We note that Ta7Os0.75Zn0.25 (I4/mmm) has an ML-estimated a lattice parameter of 6.009 Å.

For YIO (space group P4/nmm): ML-estimated lattice constant ≈ 3.82 Å

The room-temperature ML-estimated a-axis lattice constant in ordered Ba₀.₇₅Sr₀.₂₅Cl₂ [I4/mmm] is 6.58 Å.